Surrogate-model predictions

[ML-r2SCAN+rVV10] Pm3̄m MgAu(111)/Fm3̄m Ca(111) junction: ideal work of separation = 2.16 J/m²
[ML-r2SCAN+rVV10] P6₃/mmc Re(0001)/Pbcm PbO(100) junction (remark: this method failed a lab check: work of separation): ideal work of separation = 1.07 J/m²
[ML-r2SCAN+rVV10] Fm3̄m Pd(111)/Cmce CoGe₂(110) junction: ideal work of separation = 3.66 J/m²
[ML-r2SCAN+rVV10] P4₁2₁2 Ti₅Si₄(001)/F4̄3m BP(110) junction (remark: this method failed a lab check: work of separation): ideal work of separation = 2.36 J/m²
[ML-r2SCAN+rVV10] Fd-3m LiZn(111) on Pbca ZnAs(001) (remark: this method failed a lab check: work of separation): ideal work of separation = 1.31 J/m²
[ML-r2SCAN+rVV10] P6₃/m Ti₃Se₄(101̄0)/Pnma ThS₂(011) junction (remark: this method failed a lab check: work of separation): ideal work of separation = 1.15 J/m²
[ML-r2SCAN+rVV10] Pnma Cr₃C₂(101)/P6₃/mmc Hf(0001) junction: ideal work of separation = 5.07 J/m²
[ML-r2SCAN+rVV10] Pmmn Cu₃Ge(100)/P6̄2m TaN(101̄0) junction: ideal work of separation = 2.91 J/m²